Surrogate-model predictions

compound & theory & remark & work of separation W$_{sep}$ [J/m²] \\
\hline
orthorhombic HfSi$_2$(010) with an orthorhombic PtSi(011) overlayer & ML-estimated r2SCAN+rVV10 & - & 3.14 \\
hexagonal CuAlO$_2$(10$\bar{1}$0) with a cubic Co(110) overlayer & ML-estimated r2SCAN+rVV10 & this method failed a lab check: work of separation & 1.3 \\